Predictions of a model fitted to DFT for materials that may not exist

| Compound | Symmetry | Functional | Result |
|---|---|---|---|
| LuCrC | #131 | ML-r2SCAN | plasma frequency 2.30 eV |
| Gd2Hf18ZrTi2Ru4 | #187 | ML-r2SCAN | plasma frequency 2.30 eV |
| Ti4AuB2 | Cmcm | ML-r2SCAN | plasma frequency 2.77 eV |
| GdMo2Al4 | #139 | ML-r2SCAN | plasma frequency 3.54 eV |
| Zr2S3In | #164 | ML-r2SCAN | plasma frequency 3.24 eV |
| Sr2Ti3Ni4SbAs3P | #6 | ML-r2SCAN | plasma frequency 1.94 eV |
| Ca5Co4H2O3 | #140 | ML-r²SCAN, from the Fermi surface | mean plasma frequency 1.23 eV |
| ScHfCoS | P-3m1 | ML-r2SCAN | plasma frequency 2.29 eV |
| Ca2Al3Zn2 | #12 | ML-r2SCAN | plasma frequency 4.64 eV |
| Sc18As6PPt2S9 | #160 | ML-r²SCAN+rVV10 | plasma frequency 2.21 eV |
| Na5Si3 | #140 | ML-r2SCAN | plasma frequency 2.31 eV |
| La2Sr7Ca2 | #12 | ML-r2SCAN | plasma frequency 1.41 eV |
| CaLaInSi3Ni4 | P-4m2 | ML-r2SCAN | plasma frequency 4.42 eV |
| Ni3RhSi2 | Pmc21 | ML-r2SCAN | plasma frequency 2.79 eV |
| MgTi2Ta | #123 | ML-r2SCAN | plasma frequency 3.03 eV |
| Ba6Sr2ON | #225 | ML-r²SCAN+rVV10 | plasma frequency 2.26 eV |